Surrogate-model predictions

At the estimated HSE06 hybrid DFT level, the tin–iron complex (Sn_Hf–Fe_i) in baddeleyite-type hafnium dioxide (remark: shallow levels aren't counted) shows a transition level above valence band (+1/0) of 3.57 eV.